NdO_x-inserted amorphous SiO₂/HfO₂ at a cation dose of 3.6×10¹⁴ cm⁻² was studied in ML-r2SCAN (remark: a learned potential made the glass; this method failed a lab check; the HfO2 is largely crystalline), where its threshold shift equals -0.57 V.